Properties predicted by machine learning for known or invented materials (not first-principles results).

glassy Ga-Ge-In-Zn-O (cation ratio Ga:Ge:In:Zn = 59:19:11:11); ML-r2SCAN+rVV10 (remark: a learned potential made the glass); ΔEf -1.88 eV/atom
glassy Sn-Al-In-O (cation ratio Sn:Al:In = 49:45:6); ML-r2SCAN+rVV10 (remark: a learned potential made the glass); ΔEf -2.33 eV/atom
glassy Bi-Al-Sn-O (cation ratio Bi:Al:Sn = 53:30:17); ML-r2SCAN+rVV10 (remark: a learned potential made the glass); ΔEf -1.97 eV/atom
glassy antimony-tellurium-selenium (4 at.% Sb, 66 at.% Te and 30 at.% Se); ML-r2SCAN+rVV10 (remark: a learned potential made the glass); ΔEf 0.09 eV/atom
amorphous Zn43In41Sn16 oxide; ML-r2SCAN+rVV10 (remark: a learned potential made the glass); ΔEf -1.69 eV/atom
glassy La26.3Al14.5Ca3.1O39.9N16.3; ML-r2SCAN+rVV10 (remark: a learned potential made the glass); ΔEf -2.86 eV/atom
amorphous W70Si30 at 2.741 g/cm³; ML-r2SCAN+rVV10 (remark: a learned potential made the glass); ΔEf 0.41 eV/atom
glassy Hf-Al-Zr-Nb-O (cation ratio Hf:Al:Zr:Nb = 41:23:22:14); ML-r2SCAN+rVV10 (remark: a learned potential made the glass); ΔEf -3.47 eV/atom
melt-quenched amorphous zirconium-tungsten-tantalum (74 at.% Zr, 20 at.% W and 6 at.% Ta); ML-DFT-r2SCAN (remark: a learned potential made the glass); ΔEf 0.21 eV/atom
glassy SiN0.613 (2.884 g/cm3); ML-r2SCAN+rVV10 (remark: a learned potential made the glass); ΔEf -0.53 eV/atom
amorphous In76Si15Zn9 oxide; ML-r2SCAN+rVV10 (remark: a learned potential made the glass); ΔEf -1.97 eV/atom
glassy In/Zn/Si-doped SnO2 (12 cation % In, 6 cation % Zn and 6 cation % Si); ML-r2SCAN+rVV10 (remark: a learned potential made the glass); ΔEf -1.80 eV/atom